Estimated by a model fitted to DFT

Calculations on interstitial lithium adjacent to interstitial vanadium in diamond cubic silicon with ML-estimated HSE yield an E_bind (energy cost of separating the pair) for p-type limit, E_F = E_v of -0.48 eV.
Calculations on B on Hf's site next to Ta on Hf's site in HfO2 [Pca21] with ML-predicted HSE yield an E_bind (energy cost of separating the pair) for neutral pair from neutral constituents of 4.06 eV.